Surrogate-model predictions

At the ML-predicted HSE06 level, bromine on the oxygen site paired with tungsten in place of one hafnium atom in monoclinic HfO2 (P21/c) shows a binding energy for all-neutral constituents of 1.37 eV.
According to ML-estimated HSE06, a nearest-neighbor pair of Si on the O site and a Fe atom occupying an Al site in alpha-Al2O3 (R-3c) has a binding energy (Fermi level at the valence band's top) of -0.85 eV.
According to ML-estimated HSE06, a nearest-neighbor pair of an extra, interstitial cobalt atom and a carbon interstitial in wurtzite GaN (remark: shallow levels aren't counted) has a 0/-1 level relative to the VBM of 3.09 eV.
According to ML-predicted HSE06, interstitial Cl next to interstitial Mn in diamond cubic Si has a defect-pair binding energy for Cl_i(+1) + Mn_i(+1) → Cl_i–Mn_i(+2) of 0.53 eV.
According to surrogate r2SCAN, Co on interstitial sites [+3] in ZrO2 (P21/c) (monoclinic) has a rate-limiting migration barrier of 3.19 eV.
According to surrogate HSE06, the Ag_C-F_i pair in 4H-SiC (remark: shallow levels aren't counted) has a ε(-2/-3) above the valence band maximum of 2.85 eV.
At the surrogate r2SCAN level, interstitial Nb, q = +3 in In2O3 (bixbyite) shows a diffusion barrier of 1.74 eV.